Estimated by a model fitted to DFT

- ordered zincblende Si<sub>0.5</sub>Ge<sub>0.5</sub>, migration of the sulfur interstitial, q=+1: ML-DFT-r2SCAN migration barrier 1.43 eV
- bixbyite O<sub>3</sub>Y<sub>2</sub>, migration of the phosphorus interstitial, q=+1: ML-DFT-r2SCAN migration barrier 1.46 eV
- 4H-CSi, diffusion of the Zn<sub>Si</sub>-V<sub>Si</sub> complex, q=+2: surrogate DFT-r2SCAN migration barrier 4.21 eV
- garnet Al<sub>5</sub>O<sub>12</sub>Y<sub>3</sub>, migration of the palladium interstitial, q=+3: ML-estimated DFT-r2SCAN migration barrier 1.05 eV
- tetragonal OSn, migration of the lanthanum interstitial, q=+3: surrogate DFT-r2SCAN migration barrier 1.17 eV
- rutile GeO<sub>2</sub>, migration of the yttrium interstitial, q=+3: ML-estimated DFT-HSE06 migration barrier 1.09 eV
- tetragonal O<sub>2</sub>Zr, migration of the aluminum interstitial, q=+3: estimated DFT-r2SCAN migration barrier 2.19 eV
- rhombohedral LiO<sub>3</sub>Ta, migration of the cobalt interstitial, q=+1: ML-DFT-r2SCAN migration barrier 1.43 eV
- GaN (space group P63mc), P migration by the interstitial mechanism, wurtzite, charge +1: surrogate DFT-r2SCAN migration barrier 1.19 eV
- zincblende InP, diffusion of the Al<sub>In</sub>-V<sub>In</sub> complex, q=-3: ML-predicted DFT-r2SCAN migration barrier 2.28 eV
- diamond-cubic Ge, migration of the antimony interstitial, q=+1: ML-predicted DFT-HSE06 migration barrier 0.9 eV
- wurtzite BeO, migration of the tantalum interstitial, q=+3: surrogate DFT-r2SCAN migration barrier 2.28 eV
- Ni (space group Fm-3m), Br migration by the vacancy mechanism, fcc, on Ni's site, paired with a vacancy of Ni: ML-estimated DFT-r2SCAN migration barrier 1.17 eV
- diamond-cubic Si, migration of the strontium interstitial, q=+2: surrogate DFT-HSE06 migration barrier 1.57 eV
- fluorite-type CaF<sub>2</sub>, migration of the nitrogen interstitial, q=0: ML-estimated DFT-r2SCAN migration barrier 0.56 eV
- zincblende SeZn, diffusion of the F<sub>Se</sub>-V<sub>Se</sub> complex, q=-1: ML-DFT-HSE06 migration barrier 2.34 eV
- corundum Al<sub>2</sub>O<sub>3</sub>, diffusion of the Se<sub>O</sub>-V<sub>O</sub> complex, q=+2: ML-DFT-HSE06 migration barrier 2.71 eV
- bixbyite In<sub>2</sub>O<sub>3</sub>, migration of the chromium interstitial, q=+2: ML-estimated DFT-r2SCAN migration barrier 1.16 eV
- anatase O<sub>2</sub>Ti, migration of the molybdenum interstitial, q=+2: ML-predicted DFT-r2SCAN migration barrier 1.5 eV
- MgO (space group Fm-3m), Fe migration by the vacancy mechanism, rock-salt, on Mg's site, paired with a vacancy of Mg, charge -1: surrogate DFT-r2SCAN migration barrier 2.18 eV
- zincblende AlAs, migration of the zinc interstitial, q=0: surrogate DFT-r2SCAN migration barrier 0.85 eV
- wurtzite OZn, diffusion of the P<sub>Zn</sub>-V<sub>Zn</sub> complex, q=+1: ML-estimated DFT-r2SCAN migration barrier 3.08 eV
- zincblende AsB, migration of the tantalum interstitial, q=-1: ML-predicted DFT-r2SCAN migration barrier 2.57 eV
- zincblende TeZn, migration of the tungsten interstitial, q=+1: ML-estimated DFT-r2SCAN migration barrier 1.09 eV
- zincblende SZn, diffusion of the Ta<sub>Zn</sub>-V<sub>Zn</sub> complex, q=-1: ML-predicted DFT-r2SCAN migration barrier 1.63 eV
- zincblende GaSb, migration of the phosphorus interstitial, q=+1: surrogate DFT-HSE06 migration barrier 0.67 eV
- YF3 (space group Pnma), Cu migration by the interstitial mechanism, orthorhombic, charge +1: ML-DFT-r2SCAN migration barrier 1.1 eV
- zincblende AsGa, migration of the tantalum interstitial, q=+2: ML-estimated DFT-r2SCAN migration barrier 1.87 eV
- TiC (space group Fm-3m), W migration by the vacancy mechanism, rock-salt, on Ti's site, paired with a vacancy of Ti: ML-predicted DFT-r2SCAN migration barrier 5.36 eV
- zircon-type HfO<sub>4</sub>Si, diffusion of the Te<sub>O</sub>-V<sub>O</sub> complex, q=+1: ML-estimated DFT-HSE06 migration barrier 4.18 eV
- wurtzite AlN, migration of the vanadium interstitial, q=0: ML-predicted DFT-r2SCAN migration barrier 1.94 eV
- tetragonal O<sub>3</sub>SrTi, migration of the molybdenum interstitial, q=+2: estimated DFT-HSE06 migration barrier 2.08 eV